Rough figures, taken from calculations and perturbed at random.

The approximate r2SCAN vacancy formation energy for diffusion of the Ru_Ni-Va_Ni complex in Ni is 1.59 eV.
When diffusion of the Au_Mo-Va_Mo complex in Mo is treated with approximate r2SCAN, the solute-vacancy binding energy (positive if they attract) is about 0.7 eV.
We consider wide model 1 of the a-Ti0.50Si0.50/Si interface with P_Si in plane 3 (site 1, 4 Si in the first shell), for which the approximate HSE06 (Ansatz, unrelaxed) shift of the electron barrier is about -0.2 eV.
For P-3m1 tin diselenide (0001) deposited on R3m germanium telluride (11-20), the work of separation expected from approximate r²SCAN+rVV10 is 0.32 J/m².
Next is Mg on In's site next to interstitial H in zinc-blende InP (F-43m), where approximate HSE06 puts the binding energy (positive if they attract) (between neutral defects) at 2.1 eV.
Going by approximate HSE06, the binding energy (positive if they attract) (between neutral defects) for the H–C complex (H_i–C_Ge) in Ge should be about 2.2 eV.
The approximate r2SCAN number for the upper bound on the migration barrier (in all three dimensions) of Cl hopping between interstitial positions in rutile GeO2 (P42/mnm, No. 136, charge state +1) is about 1.1 eV.
If you need the hole barrier for the ruthenium (10-11)/1L-GaTe contact (remark: this method failed a lab check: a barrier's change between two contacts, against spectra), approximate r²SCAN+rVV10 with HSE06 band edges gives 0.99 eV.
Approximate r2SCAN migration barrier (along [0 0 1]) for Hf hopping between interstitial positions in α-quartz GeO2 (P3121, No. 152, charge state +2) (remark: The program warned of excitonic_instability at the lowest form or on the highest hop, so an electronic state may not be the lowest; At the highest saddle the closed shell isn't the lowest electronic state): about 2.06 eV.
The approximate r²SCAN (VASP, on a learned potential's structure, cutoff ev: 450, mesh ang: 32, semicore: True) functional places the segregation energy per defect for a Σ9(221) grain boundary in Rh with H in hole 1 and S in hole 3 and H for its roomy atom and P for its tight atom at about -0.37 eV.
Applied to Zn on In's site next to interstitial H in bixbyite In2O3 (Ia-3) (remark: the host may rearrange around Zn_In(+1)), approximate HSE06 gives the binding energy (positive if they attract) (Fermi level at the host's own trapped hole's level) as -0.29 eV.
[approximate r2SCAN] The segregation energy at the deepest site for palladium in ruthenium at 500 K is -0.87 eV.
Result for the As-on-Si defect in atomic layer 3 (site 3, next to 4 Si atoms) of the Si/amorphous Y0.33Si0.67 junction, sample 4, approximate HSE06 + spin-orbit coupling (Ansatz) level, segregation energy from the bulk: about -0.7 eV.
The approximate r²SCAN+rVV10 with HSE06 band edges valence offset (film less substrate) for Pnma thorium diselenide (001) on a P63/mmc SrCuAs (11-20) substrate is -0.76 eV.
Entry for the rhodium (001)/hafnium oxide (101) (tetragonal zirconia structure) interface (remark: this method failed a lab check: a work of adhesion's change between two substrates): approximate r²SCAN+rVV10 work of separation = 1.22 J/m².
